Properties predicted by machine learning for real and hypothetical materials (not calculations).

ML-r2SCAN+U+rVV10 predicts that N₂H₇VO₅Sb (P2₁, monoclinic) has a relative change in magnetic moment per unit volumetric strain, (dM/M)/(dV/V) of 0.12.
ML-r²SCAN gives ZnNi₂Zr₃ (P4/mmm, tetragonal) a relative change in magnetic moment per unit volumetric strain, (dM/M)/(dV/V) of 3.21.
ML-r²SCAN predicts that CuVAgF₆ (C2/c, monoclinic) has a relative change in magnetic moment per unit volumetric strain, (dM/M)/(dV/V) of 0.06.
ML-r2SCAN+U predicts that Sr3MnO4 (P213) has a relative change in magnetic moment per unit volumetric strain, (dM/M)/(dV/V) of 0.03.
ML-r²SCAN gives Au₅Rh₅Pd₂Cu₃Ba₅ (R3m, rhombohedral) a relative change in magnetic moment per unit volumetric strain, (dM/M)/(dV/V) of 2.93.
ML-r2SCAN+U predicts that CrFeO₄ (Cmcm, orthorhombic) has a relative change in magnetic moment per unit volumetric strain, (dM/M)/(dV/V) of 0.02.
ML-r²SCAN predicts that MnCuCaS₃ (P2₁/m, monoclinic) has a relative change in magnetic moment per unit volumetric strain, (dM/M)/(dV/V) of 0.34.
ML-r²SCAN gives Ni₂ZrSb₂ (P3̄m1, trigonal) a relative change in magnetic moment per unit volumetric strain, (dM/M)/(dV/V) of 4.33.
ML-r²SCAN predicts that TiRu₂Si (Fm3̄m, cubic) has a relative change in magnetic moment per unit volumetric strain, (dM/M)/(dV/V) of 4.02.
ML-r²SCAN predicts that GaZn₄Mo₅ (P4/mmm, tetragonal) has a relative change in magnetic moment per unit volumetric strain, (dM/M)/(dV/V) of 4.79.
ML-r2SCAN+U gives ZnCrO₅Ta (C2/c, monoclinic) a relative change in magnetic moment per unit volumetric strain, (dM/M)/(dV/V) of 0.16.
ML-r²SCAN gives Ti3Mn3Nb4Ni2 (P4/mmm) a relative change in magnetic moment per unit volumetric strain, (dM/M)/(dV/V) of 5.80.
ML-r²SCAN predicts that Ca2PbReO6 (Fm-3m) has a relative change in magnetic moment per unit volumetric strain, (dM/M)/(dV/V) of 0.30.
ML-r²SCAN predicts that BTiRuO₆ (P2, monoclinic) has a relative change in magnetic moment per unit volumetric strain, (dM/M)/(dV/V) of 0.32.
ML-r2SCAN+U gives NiMg₁₄CuO₁₆ (P4/mmm, tetragonal) a relative change in magnetic moment per unit volumetric strain, (dM/M)/(dV/V) of 0.08.